Estimates, from a fitted model

Table. ML-estimated thermal conductivity k [W/(cm K)].
Ba₂MgAs₂: 0.0105
ScCu₃Te₀.₂S₃.₈: 0.0317
NaTaSiO₅: 0.0273
ErPdSb: 0.0268
BaTi₀.₃₉Sn₀.₆₁O₃: 0.0429
CsLaTi₂O₆: 0.0177
Sr₂ZrO₄: 0.0282
Cs₃GdAs₂S₈ [No. 15]: 0.0081
GeAsO: 0.051
RbAgSe: 0.0088
BaAl₂Se₄: 0.0141
Be₄Sb₃: 0.095
CrWF9: 0.0155
Eu₂GeO₅: 0.0396
Cd₂C: 0.167
BKTe₂: 0.0178